Q: What does ML-r2SCAN+rVV10 give for SiPOxNy glass (Si:P = 74:26, O:N = 75:25) (remark: a learned potential made the glass)?
A: The Young's modulus (Y) is 96 GPa.

Task: estimate the ML-r²SCAN result for Ni₀.₇Ti₀.₀₄N₀.₂₆ glass (remark: a learned potential made the glass; the modulus is about 15% above a fully relaxed glass's).
Answer: Young's modulus (Y) 123 GPa

Task: estimate the ML-r2SCAN+rVV10 result for amorphous Al91Nb9 oxynitride with 50% N (remark: a learned potential made the glass).
Answer: Young's modulus (Y) 192 GPa

Task: estimate the ML-r2SCAN+rVV10 result for Zn₀.₅₉Al₀.₁₈Ga₀.₁₆Zr₀.₀₇O₁.₂₄ glass (remark: a learned potential made the glass).
Answer: Young's modulus (Y) 102 GPa

Task: estimate the ML-r2SCAN+rVV10 result for AlHfOxNy glass (Al:Hf = 51:49, O:N = 85:15) (remark: a learned potential made the glass).
Answer: Young's modulus (Y) 161 GPa

Q: What does ML-r2SCAN+rVV10 give for Si–B–C–N glass (37 at.% Si, 24 at.% B, 28 at.% C and 11 at.% N, ρ = 2.683 g/cm³) (remark: a learned potential made the glass)?
A: The Young's modulus (Y) is 254 GPa.

Q: What does ML-r2SCAN+rVV10 give for La₀.₅₂Zr₀.₃₆Hf₀.₁₂O₁.₇₄ glass (remark: a learned potential made the glass)?
A: The Young's modulus (Y) is 102 GPa.

Q: What does ML-r2SCAN+rVV10 give for As₀.₅₈Te₀.₄₂ glass (remark: a learned potential made the glass)?
A: The Young's modulus (Y) is 21.3 GPa.

Q: What does ML-r2SCAN+rVV10 give for Al₀.₅₄Ti₀.₃Mg₀.₁₆O₁.₅₇ glass (remark: a learned potential made the glass)?
A: The Young's modulus (Y) is 137 GPa.

Task: estimate the ML-r2SCAN+rVV10 result for Ge₀.₁₇As₀.₂₃Se₀.₆ glass (remark: a learned potential made the glass).
Answer: Young's modulus (Y) 15.2 GPa

Task: estimate the ML-r2SCAN+rVV10 result for amorphous Si95B5 oxynitride with 23% N (remark: a learned potential made the glass).
Answer: Young's modulus (Y) 98 GPa

Q: What does ML-r2SCAN+rVV10 give for Sn₀.₅₉La₀.₂₄Zr₀.₁₇O₁.₈₈ glass (remark: a learned potential made the glass)?
A: The Young's modulus (Y) is 112 GPa.

Q: What does ML-r2SCAN+rVV10 give for Al₀.₄₂Ti₀.₃₈Zr₀.₂O₁.₇₉ glass (remark: a learned potential made the glass)?
A: The Young's modulus (Y) is 140 GPa.

Q: What does ML-r2SCAN+rVV10 give for Ge₀.₀₅Te₀.₄₉S₀.₄₆ glass (remark: a learned potential made the glass)?
A: The Young's modulus (Y) is 16.7 GPa.

Q: What does ML-r2SCAN+rVV10 give for NbGeOxNy glass (Nb:Ge = 83:17, O:N = 57:43) (remark: a learned potential made the glass)?
A: The Young's modulus (Y) is 114 GPa.

Q: What does ML-r2SCAN+rVV10 give for Sn₀.₃₄In₀.₂₇Zn₀.₂₁Ge₀.₁₈O₁.₆₅₅ glass (remark: a learned potential made the glass)?
A: The Young's modulus (Y) is 106 GPa.

Task: estimate the ML-r2SCAN+rVV10 result for Si₀.₇₁O₀.₂₉ glass (ρ = 2.096 g/cm³) (remark: a learned potential made the glass).
Answer: Young's modulus (Y) 87 GPa

Q: What does ML-r2SCAN+rVV10 give for Ga₀.₇₇Nb₀.₂₃O₁.₇₃ glass (remark: a learned potential made the glass)?
A: The Young's modulus (Y) is 96 GPa.

Task: estimate the ML-r2SCAN+rVV10 result for Hf₀.₆₆Pb₀.₂₁Al₀.₀₈Si₀.₀₅O₁.₇₅ glass (remark: a learned potential made the glass).
Answer: Young's modulus (Y) 100 GPa

Q: What does ML-r²SCAN give for amorphous Fe59Ni27Si14 (remark: a learned potential made the glass; the modulus is about 15% above a fully relaxed glass's)?
A: The Young's modulus (Y) is 145 GPa.

Q: What does ML-r2SCAN+rVV10 give for Ge₀.₃₇Si₀.₁₆Se₀.₄₇ glass (remark: a learned potential made the glass)?
A: The Young's modulus (Y) is 31.6 GPa.

Task: estimate the ML-r2SCAN+rVV10 result for amorphous P14Te75S11 (remark: a learned potential made the glass).
Answer: Young's modulus (Y) 19.4 GPa

Q: What does ML-r2SCAN+rVV10 give for amorphous Lu83Mo17 oxide (remark: a learned potential made the glass)?
A: The Young's modulus (Y) is 108 GPa.

Task: estimate the ML-r2SCAN+rVV10 result for Si₀.₄₃Al₀.₂₅Zr₀.₂₁Sn₀.₁₁O₁.₈₇₅ glass (remark: a learned potential made the glass).
Answer: Young's modulus (Y) 93 GPa